Estimated by a model fitted to DFT

ferroelectric orthorhombic hafnium oxide, Ba_{Hf}–Cu_{i} complex; ML-predicted hybrid DFT (HSE06); binding energy Eb (neutral defects, positive = bound): 5.54 eV
3C-silicon carbide, V_{C}-mediated As_{C} diffusion, 2- charge state; ML-predicted hybrid DFT (HSE06); migration barrier: 4.11 eV
alpha-Al2O3 [R-3c], K on Al's site next to Sb on Al's site; estimated hybrid DFT (HSE06) (remark: shallow levels aren't counted); ε(2+/+) − Ev: 1.01 eV